- Rh7Mn5Mg3C5 [Pmma]: ML-r²SCAN energy of formation -0.20 eV per atom
- SnCdCs2Te2S2 [C2]: ML-r²SCAN hole mass 1.25 m_e
- non-crystalline Zr0.46W0.32Hf0.13Te0.09O2.32: ML-r²SCAN+rVV10 (remark: a learned potential made the glass) density 6.04 g/cm³
- non-crystalline Te0.75Se0.13As0.12: ML-r²SCAN+rVV10 (remark: a learned potential made the glass) formation energy 0.11 eV/atom
- CoNi3B4Pt3 [P6_3/mmc]: ML-r²SCAN predicted band gap 0.00 eV
- In3TaMo4 [I4/mmm]: ML-r²SCAN shear modulus 75 GPa
- Cs2S3 [Cmc21], at 300 K: ML-r²SCAN+rVV10 isotopically pure lattice thermal conductivity 0.62 W/(m K)
- Na4Cd7As6O24 [Cm]: ML-r²SCAN+U hole mass 6.8 m_e
- non-crystalline Si0.67Bi0.26Hf0.07O1.87: ML-r²SCAN+rVV10 (remark: a learned potential made the glass) density 4.48 g/cm³
- SiC [P63mc], P on Si's site: an ML model of the study of a defect (r²SCAN, against HSE06's band edges) (remark: further charges may be stable) defect's formation energy in mid-gap, under the growth that favours it 0.05 eV
- Zn2BeNa3P3 [Cmcm]: ML-r²SCAN static permittivity 14.5
- MgS0.5625Te0.4375/In0.1875Al0.75Ga0.0625As0.8125Sb0.1875 on GaAs0.5Sb0.5(001): ML-HSE06 + spin-orbit coupling (remark: this method failed a lab check) hole barrier from the first layer into the second -0.89 eV